Estimated by a model fitted to DFT

According to ML-estimated HSE06, one Li atom in place of a host Ga atom and Hf substituting for Zn on neighbouring sites in InGaZnO4 (space group P2/m) (an ordered alloy) (remark: shallow levels aren't counted) has a E(+1/0) − E_VBM of 0.51 eV.
According to ML-HSE06, Mg on Si's site next to O on Si's site in α-quartz SiO2 (remark: shallow levels aren't counted) has a transition level above valence band (-1/-2) of 4.07 eV.
At the estimated HSE06 level, the nearest-neighbour configuration of Sn on the Hf sublattice and interstitial Co in monoclinic HfO2 (remark: shallow levels aren't counted) shows a -2/-3 level, VBM-referenced of 5.38 eV.
At the ML-estimated HSE06 level, a single Li interstitial directly beside S at a site normally held by Si in diamond cubic Si (space group Fd-3m) (remark: shallow levels aren't counted) shows a transition level above valence band (+2/+1) of 0.06 eV.
At the ML-HSE06 level, a nearest-neighbor pair of a Li interstitial and substitutional O on the C sublattice in C (space group Fd-3m) (remark: shallow levels aren't counted) shows a location of ε(+2/+1) above the valence band edge of 0.21 eV.
At the ML-HSE06 level, Mg at a site normally held by Ca immediately neighbouring Cu substituting for Ca in CaF2 (space group Fm-3m) (remark: shallow levels aren't counted) shows a transition level above valence band (0/-1) of 3.65 eV.
At the estimated HSE06 level, Sn in place of one Zn atom beside substitutional C on the O sublattice in wurtzite ZnO (space group P63mc) (remark: shallow levels aren't counted) shows a position of the +2/+1 level above the VBM of 0.73 eV.
According to ML-predicted HSE06, barium replacing a gallium atom next to strontium substituting for gallium in alpha-GaN (remark: shallow levels aren't counted) has a ε(-1/-2) referenced to the valence band edge of 1.58 eV.
According to ML-predicted hybrid DFT (HSE06), a complex of vanadium in an interstitial position and a scandium substitutional on indium in c-diindium trioxide (remark: shallow levels aren't counted) has a transition level ε(3+/2+) measured from the VBM of 2 eV.
According to surrogate HSE06, F on the Si sublattice in the first coordination shell of a single Cl atom replacing C in 4H-SiC (space group P63mc) (remark: shallow levels aren't counted) has a transition level above valence band (0/-1) of 2.85 eV.
According to estimated HSE06, a nearest-neighbor pair of a Cu atom occupying a Zr site and Ca substituting for Zr in monoclinic ZrO2 (remark: shallow levels aren't counted) has a transition level above valence band (-4/-5) of 3.53 eV.
At the ML-predicted HSE06 level, Lu on Be's site next to interstitial N in wurtzite BeO (space group P63mc) (remark: shallow levels aren't counted) shows a (+3/+2) level measured from the valence band maximum of 0.5 eV.
According to estimated HSE06, P occupying one S site immediately neighbouring N on the S sublattice in bulk 2H-WS2 (remark: shallow levels aren't counted) has a 0/-1 level relative to the VBM of 0.46 eV.
According to surrogate HSE06, a complex of O on the N site and a Se_N substitution in c-BN (remark: shallow levels aren't counted) has a ε(+2/0) above the valence band maximum of 4.17 eV.
According to ML-HSE06, the Cr_i defect immediately neighbouring the Sb_Si substitutional defect in zinc-blende SiGe (space group F-43m) (an ordered alloy) (remark: shallow levels aren't counted) has a transition level for +2/+1 relative to the VBM of 0.43 eV.
At the surrogate HSE06 level, a complex of a Ga atom occupying a Ti site and a Te_O substitution in anatase (TiO2) (remark: shallow levels aren't counted) shows a ε(+3/+1) − E_V of 1.83 eV.